{"compound": "Sr4Mn3TiO12", "space_group": "R-3m", "method": "ML-HSE06", "estimated bandgap [eV]": 3.14}
{"compound": "Zr3O2", "space_group": "R-3m", "method": "ML-r²SCAN", "modulus of rigidity [GPa]": 99}
{"compound": "a-In0.72Hf0.19Nb0.09Ox", "method": "ML-r²SCAN", "remark": "a learned potential made the glass", "static relative permittivity": 18.1}
{"compound": "tetragonal Ru5SiB2", "space_group": "I4/mcm", "system": "(B_Si + Si_B) defect complex, charge: 0", "method": "ML-r²SCAN", "antisite pair formation energy (nearby sites) [eV]": 1.43}
{"compound": "monoclinic BiSnF7", "space_group": "P21/c", "method": "ML-r²SCAN", "modulus of rigidity [GPa]": 24.5}
{"compound": "orthorhombic LuBO3", "space_group": "Cmcm", "system": "calculated at 300 K", "method": "ML-r²SCAN", "monoisotopic lattice thermal conductivity [W m-1 K-1]": 7.9}
{"compound": "Cd3FeScO6", "space_group": "R-3c", "method": "ML-HSE06", "high-frequency dielectric constant ε_∞": 4.72}
{"compound": "Ge3MoO9", "space_group": "P1", "system": "(010) surface, from the bulk band edges", "method": "ML-HSE06", "E_vac − E_VBM [eV]": 9.70}